Estimates, from a fitted model

ML-estimated volume per atom [Å³]:
AgCu$_2$Ta$_{0.8}$O$_{0.2}$Se$_4$: 24
ErAl$_2$P$_2$: 21
Ho$_3$Fe$_4$Ge$_4$: 17.1
Ge2I2Te3: 35
AgBiGeO$_4$: 14.6
CaNi6As4: 14.2
CrCu: 12.6
K$_2$CuCl$_4$: 27
PtH$_2$N$_6$Br$_2$Nb$_2$: 15.9
SeTe$_8$Cl$_6$: 31
Li$_{12}$SF$_8$: 9.9
BaOs$_2$: 22
NaH$_5$C$_5$: 10.2
PbBiCO$_4$F: 13.9
SiTe$_2$H$_6$NCl$_3$O: 17.5
Li4Be3As3ClSe12: 23
SrPt(BrO3)4: 15.8
Ba$_2$Si$_5$N$_8$: 12.7
CaBiOCl: 23
PdBi$_3$ [Im-3, no. 204]: 27
Tm2ReC2N2O5: 14.3
Tm$_{12}$SiPt$_7$: 22
SiRh$_2$: 13.1
Cs$_{20}$Si$_3$Te$_8$O$_{12}$: 35
Rb2CuCr2H4O10: 13.5
Sr2BiCu [Cmcm]: 32
ScCsBe2O3F2: 14.2
CeNi$_2$Sn: 18.3
FeRu$_4$C$_4$O$_{10}$ [P2$_1$/c, no. 14]: 12.4
Cs$_2$SnBrCl$_5$: 32
MnH₂ClO₂: 11.9
Na$_4$Mg$_9$Bi$_9$ [C2/m, no. 12]: 29